Crystal & Space group & Method & Remark & Result \\
\hline
amorphous SiO2/HfO2 with an oxide layer of 50% Nb and 50% Rb & - & ML-r²SCAN & a learned potential made the glass; this method failed a lab check; the HfO2 is largely crystalline & V$_t$ shift -1.20 V \\
RhOF3 & P212121 & ML-HSE & - & ε$_∞$ 6.1 \\
rhombohedral Lu$_2$Al$_4$CdCu$_4$Ni & R3m & ML-r²SCAN & - & resistivity ρ at 300 K 12 μΩ cm \\
P6$_3$/mmc WB$_2$ (0001)/Cmc2$_1$ HfGeTe$_4$ (010) & - & ML-r²SCAN+rVV10 with HSE06 band edges & this method failed a lab check & barrier height Φ$_{Bn}$ 0.3 eV \\